Machine-learning estimates, not calculations

diamond-cubic Ge (Fd-3m), Ga on Ge's site next to Sb on Ge's site
functional: ML-hybrid DFT (HSE06)
binding energy E$_{b}$ for Fermi energy at the valence band edge (energy cost of separating the pair): 0.44 eV

Si2N2O (Cmc21), P on Si's site next to Sn on Si's site
functional: estimated hybrid DFT (HSE06)
binding energy E$_{b}$ for $\mathrm{P_{Si}}$[−] + $\mathrm{Sn_{Si}}$[2−] → ($\mathrm{P_{Si}}$-$\mathrm{Sn_{Si}}$)[3−] (energy cost of separating the pair): -0.23 eV